Estimates, from a fitted model

compound | ML-estimated band gap [eV]
Ag7SbO6 | 1.5
BaAu2Sn0.8In0.2S4 (space group C222_1, No. 20) | 1.9
Sr3Nb6Cd9HgO28 | 3.4
AlCdGaS4 | 3.7
Lu2B2TeO5 | 3.3
C4H19Cs19Hg7N4O19 | 2.9
Ca3.2Dy0.8Bi3 | 0.29
NbIn0.25Bi0.75O4 (space group P2/c) | 3.1